These calculated values have been blurred a little, so none is exact

[approximate HSE06] wurtzite GaN [P63mc], As on N's site next to Mn on Ga's site: transition level above valence band (+2/+1) = 0.32 eV
[approximate HSE06] monoclinic hafnia, Lu_Hf-Lu_Hf pair (remark: the host may rearrange around Lu_Hf–Lu_Hf(+1); a lower state of Lu_Hf–Lu_Hf(+1) may be missing; the host may rearrange around Lu_Hf–Lu_Hf(0)): transition level above valence band (+1/0) = 0.56 eV
[approximate HSE06] θ-aluminum oxide [C2/m], Ga_Al-Ga_Al pair (remark: some electrons of Ga_Al–Ga_Al(-2) may be the host's own; the host may rearrange around Ga_Al–Ga_Al(-2)): transition level above valence band (0/-2) = 6.73 eV